These calculated values have been blurred a little, so none is exact

polar orthorhombic HfO2, Ta replacing a Hf atom beside a Sc atom occupying a Hf site by approximate HSE06 → transition level below conduction band (-1/-2) 0.96 eV